Machine-learning estimates, not calculations

According to ML-HSE06, interstitial Si immediately neighbouring a single Ni interstitial in 4H-SiC (remark: shallow levels aren't counted) has a transition level above valence band (+1/0) of 2.22 eV.
According to ML-estimated r2SCAN, interstitial Cr diffusion in Al2O3 in R-3c (corundum, charge 0) has an activation energy for migration of 2.95 eV.
According to ML-HSE06, the 1NN complex of Na substituting for Ce with Al substituting for Ce in ceria (CeO2) in Fm-3m has a charge-conserving binding energy for Al_Ce(0) + Na_Ce(-1) → Al_Ce–Na_Ce(-1) of 1.19 eV.
At the ML-HSE06 level, the first-neighbour pair formed by an interstitial O atom and a single Si atom replacing Al in wurtzite AlN shows a charge-neutral pair binding energy of 2.61 eV.